Surrogate-model predictions

At the ML-predicted r2SCAN+rVV10 level, P63/mmc Er(10-10) on Fm-3m DyH2(110) shows an ideal work of separation (W_sep) of 1.8 J/m2. According to ML-predicted r2SCAN+rVV10, R-3m PtTe(0001) on Pnma LaYO3(110) (remark: this method failed a lab check: work of separation) has an ideal work of separation (W_sep) of 0.5 J/m2. At the ML-predicted r2SCAN+rVV10 level, K₂Se(111) grown on MgF₂(101) shows an ideal work of separation (W_sep) of 0.3 J/m2. According to ML-predicted r2SCAN+rVV10, rock salt-structured ScN(001) with a V(110) overlayer (remark: this method failed its lab check) has a separation work of 2.5 J/m2.